Estimates, from a fitted model

For each compound: ML-estimated band-gap energy [electron volts]; ML-estimated Debye temperature [kelvin]
Cu1.886Ag0.164Fe0.98Sn0.99Se4: 1.12 230
Ho2O4Ba0.02Sr0.98: 5.43 400
Mg0.9Mn0.1Ga2Se4 (I-42m): 2.62 240
Be5Ga2S8: 3.65 490
K6Cu(TeO5)2: 2.46 330
Na3GaAs2: 1.10 250
La2Si0.25Ge0.75Se5: 1.73 230
LaTe2Cu: 0.87 210